# Output of a DFT surrogate for real and hypothetical materials

compound, symmetry, method, resistivity times mean free path along best axis [×10⁻¹⁶ Ω m²]
Ba3Ca3La42Tc3Ni, Amm2, ML-r2SCAN, 36.8
Nd3Pu10Hf7Ir6Pt2, R-3, ML-r2SCAN, 36.1
La2YMg2Al, P2/c, ML-r2SCAN, 24.9
CaRuIrPd2, P4/nmm, ML-r2SCAN, 8.4
SrBaAl, Cmcm, ML-r2SCAN, 25.0
CaPt3Cu9, C2/m, ML-r2SCAN, 12.5
YIrCuGa2, P4/nmm, ML-r2SCAN, 10.7
CaYNi8C2, P6/mmm, ML-r2SCAN, 12.7
ScS3Rh12, P4/mmm, ML-r2SCAN, 8.2
CaRh3PdGe, P-6m2, ML-r2SCAN, 7.8
Zr6CN, P-31c, ML-r2SCAN, 23.3
MgHf6In, P4/mmm, ML-r2SCAN, 17.1
Ta4W3Cu, Pmmm, ML-r2SCAN, 8.4
MgTa4Al3V8, Cmcm, ML-r2SCAN, 19.0
Nb2NiN, Cmcm, ML-r2SCAN, 9.9
CaYCu4, Immm, ML-r2SCAN, 10.3